ML-HSE06 hybrid DFT predicts that Be_B in RbZn2(BO3)Cl2 (R32) (remark: further charges may be stable) has an E(0/-) - E_VBM of 1.24 eV.
ML-HSE06 hybrid DFT predicts that Al_As in Cd2SnSiAs4 (I-4) (remark: further charges may be stable) has an E(0/-) - E_VBM of 0.50 eV.
ML-HSE06 hybrid DFT gives Al on P's site in ZnP2 (P43212) (remark: further charges may be stable) an E(0/-) - E_VBM of 1.10 eV.
ML-DD-RSH-CAM predicts that V_F in C18H14F2N2Si (P-1) (remark: further charges may be stable) has an E(0/-) - E_VBM of 4.33 eV.
ML-HSE06 hybrid DFT gives N on Te's site in Cu3Ga3Te4Se2 (C2) (remark: further charges may be stable) an E(0/-) - E_VBM of 0.03 eV.
ML-HSE06 hybrid DFT gives C on Sb's site in KSb (P21/c) (remark: further charges may be stable) an E(0/-) - E_VBM of 1.03 eV.
ML-DD-RSH-CAM gives H_i in K3BAs2 (C2/c) (remark: further charges may be stable) an E(0/-) - E_VBM of 1.58 eV.
ML-HSE06 hybrid DFT predicts that Li on Cd's site in CdTe (P63mc) (remark: further charges may be stable) has an E(0/-) - E_VBM of 0.07 eV.
ML-r2SCAN meta-GGA gives N_O in Hg2O3 (R-3c) (remark: further charges may be stable) an E(0/-) - E_VBM of 1.03 eV.
ML-DD-RSH-CAM gives Al on Zr's site in Cs2ZrW3O12 (P4332) (remark: further charges may be stable) an E(0/-) - E_VBM of 2.20 eV.
ML-r2SCAN with HSE06 band edges predicts that Br_O in ZnWO4 (P2/c) (remark: further charges may be stable) has an E(0/-) - E_VBM of 3.92 eV.
ML-r2SCAN+rVV10 with HSE06 band edges predicts that V_S in BiPS4 (I-4) (remark: further charges may be stable) has an E(0/-) - E_VBM of 1.92 eV.
ML-r2SCAN with HSE06 band edges gives Si_N in Al2(CN2)3 (R-3c) (remark: further charges may be stable) an E(0/-) - E_VBM of 3.16 eV.
ML-r2SCAN+rVV10 with HSE06 band edges gives S_Cs in CsRhP2S7 (C2) (remark: further charges may be stable) an E(0/-) - E_VBM of 1.11 eV.
ML-HSE06 hybrid DFT predicts that C_Sb in Ca2ScSbO6 (P2_1/c) (remark: further charges may be stable) has an E(0/-) - E_VBM of 1.54 eV.
ML-HSE06 hybrid DFT gives Al_Sn in Er3CuSnS7 (P6_3) (remark: further charges may be stable; 4f levels left out) an E(0/-) - E_VBM of 0.23 eV.
ML-HSE06 hybrid DFT gives As_Se in Ba5Se4S (Immm) (remark: further charges may be stable) an E(0/-) - E_VBM of 1.41 eV.
ML-HSE06 hybrid DFT gives interstitial O in Mg2GeO4 (Cmc21) (remark: further charges may be stable) an E(0/-) - E_VBM of 3.30 eV.
ML-DD-RSH-CAM predicts that interstitial H in Zn3Mo2O9 (P21/m) (remark: further charges may be stable) has an E(0/-) - E_VBM of 5.63 eV.
ML-HSE06 hybrid DFT predicts that V_H in CH10AlClN2O6P2 (Cmcm) (remark: further charges may be stable) has an E(0/-) - E_VBM of 3.43 eV.
ML-r2SCAN with HSE06 band edges gives Mg on Nd's site in MgNd2PtO5 (P4/mbm) (remark: further charges may be stable; 4f levels left out) an E(0/-) - E_VBM of 0.62 eV.
ML-HSE06 hybrid DFT gives V_S in Sn3GeTe2S6 (P4/nnc) (remark: further charges may be stable) an E(0/-) - E_VBM of 1.05 eV.
ML-HSE06 hybrid DFT predicts that Li_Zr in Ca2Zr2O5Cl2 (I4/mmm) (remark: further charges may be stable) has an E(0/-) - E_VBM of 1.24 eV.
ML-r2SCAN+rVV10 with HSE06 band edges predicts that Li_Mg in Cu2MgSiTe3S (Cm) (remark: further charges may be stable) has an E(0/-) - E_VBM of 0.06 eV.